ML-hybrid DFT (HSE06) gives a Li-on-Cd substitution (LiCd) in BeCdTe₂ (I4̄2d, no. 122) (remark: further charges may be stable) a trap depth Ec − Et (0/-1) of 2.6 eV. ML-hybrid DFT (HSE06) gives a Be-on-Al substitution (BeAl) in Al₃KF₁₀ (Fm3̄m, no. 225) (remark: further charges may be stable) a trap depth Ec − Et (0/-1) of 6.8 eV. ML-r2SCAN with HSE06 band edges predicts that a C-on-P substitution (CP) in Zn₂MgP₂ (P3̄m1, no. 164) (remark: further charges may be stable) has a trap depth Ec − Et (0/-1) of 1.5 eV. ML-hybrid DFT (HSE06) predicts that a native Te interstitial (Teᵢ) in Mg₂TeS (Cm, no. 8) (remark: further charges may be stable) has a trap depth Ec − Et (0/-1) of 0.9 eV. ML-DD-RSH-CAM predicts that a Sb-on-Te substitution (SbTe) in AlInAg₂Te₄ (I4̄, no. 82) (remark: further charges may be stable) has a trap depth Ec − Et (0/-1) of 1.2 eV. ML-hybrid DFT (HSE06) predicts that an As-on-P substitution (AsP) in Sn₂Ba₃P₄ (P2₁/c, no. 14) (remark: further charges may be stable) has a trap depth Ec − Et (0/-1) of 0.0 eV. ML-r2SCAN with HSE06 band edges predicts that a N-on-O substitution (NO) in Sr₂SiO₄ (P2₁/c, no. 14) (remark: further charges may be stable) has a trap depth Ec − Et (0/-1) of 3.4 eV. ML-DD-RSH-CAM predicts that a P-on-Te substitution (PTe) in InTe (R3̄m, no. 166) (remark: further charges may be stable) has a trap depth Ec − Et (0/-1) of 1.0 eV. ML-hybrid DFT (HSE06) predicts that a Pr-on-Li substitution (PrLi) in Li₆NBr₃ (Ibca, no. 73) (remark: further charges may be stable; 4f levels left out) has a trap depth Ec − Et (0/-1) of 0.1 eV. ML-r2SCAN+rVV10 with HSE06 band edges gives an Au vacancy defect (VAu) in AuCdCsS₂ (Cmme, no. 67) (remark: further charges may be stable) a trap depth Ec − Et (0/-1) of 2.3 eV. ML-DD-RSH-CAM gives an O-on-Br substitution (OBr) in CsNiCl3-type CdCsBr₃ (remark: further charges may be stable) a trap depth Ec − Et (0/-1) of 2.6 eV. ML-r2SCAN with HSE06 band edges predicts that Sb vacancy in InSb (F-43m) (remark: further charges may be stable) has a trap depth Ec − Et (0/-1) of 0.0 eV. ML-r2SCAN with HSE06 band edges predicts that a Sn-on-Sb substitution (SnSb) in LaBa₂SbO₆ (R3̄, no. 148) (remark: further charges may be stable) has a trap depth Ec − Et (0/-1) of 4.9 eV. ML-r2SCAN with HSE06 band edges predicts that a N-on-S substitution (NS) in ZnBe₃Mg₅S₃O₆ (P3̄m1, no. 164) (remark: further charges may be stable) has a trap depth Ec − Et (0/-1) of 3.5 eV. ML-r2SCAN with HSE06 band edges predicts that a Nb-on-Mo substitution (NbMo) in BaMo₄O₁₆P₂ (I4̄2m, no. 121) (remark: further charges may be stable) has a trap depth Ec − Et (0/-1) of 0.8 eV. ML-r2SCAN with HSE06 band edges gives a F-on-O substitution (FO) in ErLiO₂ (C2/c, no. 15) (remark: further charges may be stable; 4f levels left out) a trap depth Ec − Et (0/-1) of 0.3 eV.